Estimates, from a fitted model

For each compound: ML-estimated thermal conductivity [W/(cm K)]; ML-estimated formation enthalpy [eV/atom]; ML-estimated Debye temperature Θ_D [K]
Cd0.98Be0.02Te: 0.0326 -0.49 160
TbP0.2As0.8 (Fm-3m): 0.0452 -1.67 305
TbAgS2: 0.0098 -1.53 235
LaAlSb2: 0.0394 -0.81 247
TlZr5Te8: 0.0147 -0.99 203
Sr2PdO4: 0.0283 -2.14 411
Cs2SnO2 (P212121): 0.0095 -1.58 161
LaSeI (Pbcm): 0.0090 -2.07 177
Ca5CdTe6: 0.0135 -1.58 213
BeSb: 0.148 -0.03 361
Ca12GaAl3Sb12: 0.0137 -0.95 251
Pr4YBrO7: 0.0185 -3.66 352
Se3Sn: 0.0153 -0.36 182
Fe2CO5: 0.076 -1.61 532
ZnSnP0.96As1.04: 0.0380 -0.28 311
CoS1.6O0.4: 0.072 -0.64 444
LiErSe2: 0.0233 -1.91 248
ScI3: 0.0124 -1.40 134
HfPr3Sb5: 0.085 -1.12 228
AgBa4BrO4: 0.0107 -2.50 218
Ga2CoI6SO21: 0.0143 -0.84 269
Pt0.3Ti0.7Br4: 0.0075 -1.02 118
GaBi3S6: 0.0066 -0.46 203
Ti2.75Mn0.25O5: 0.0320 -3.18 623
NiSb3: 0.213 -0.17 239
CeH7Te2SO8: 0.0117 -1.36 267
Eu2Co12Sb7: 0.0296 -0.30 299
Zn0.95Cd0.05S: 0.094 -1.04 334
Al0.65Ga0.35P: 0.272 -0.70 482
Cu0.88Ag0.1In0.85Bi0.15Te2: 0.0142 -0.30 182
CuP: 0.180 -0.13 346
Ge3Ni2P6Sr: 0.070 -0.42 379